{"formula": "Rh(111) on NbO(110) (niobium monoxide structure)", "xc": "ML-r2SCAN+rVV10", "remark": "this method failed a lab check", "interfacial work of separation [J/m²]": 3.95}
{"formula": "Sn (100)/AlF3 (11−20) interface", "xc": "ML-r2SCAN+rVV10", "remark": "this method failed a lab check", "interfacial work of separation [J/m²]": 0.23}
{"formula": "Sn (100)/NbN (001) interface", "xc": "ML-r2SCAN+rVV10", "remark": "this method failed a lab check", "interfacial work of separation [J/m²]": 1.25}
{"formula": "Ru (0001)/Si-terminated W5Si3 (110) interface", "xc": "ML-r2SCAN+rVV10", "remark": "this method failed a lab check", "interfacial work of separation [J/m²]": 4.42}
{"formula": "Ti(0001) on MgB2(10−11) (aluminium diboride structure)", "xc": "ML-r2SCAN+rVV10", "remark": "this method failed a lab check", "interfacial work of separation [J/m²]": 3.94}
{"formula": "Cu (001)/N-terminated Ti3AlN (001) interface", "xc": "ML-r2SCAN+rVV10", "remark": "this method failed a lab check", "interfacial work of separation [J/m²]": 2.85}
{"formula": "Ir (001)/TaSi2 (11−21) interface", "xc": "ML-r2SCAN+rVV10", "remark": "this method failed a lab check", "interfacial work of separation [J/m²]": 5.46}
{"formula": "Zn(0001) on IrO2(100) (rutile structure)", "xc": "ML-r2SCAN+rVV10", "remark": "this method failed a lab check", "interfacial work of separation [J/m²]": 2.17}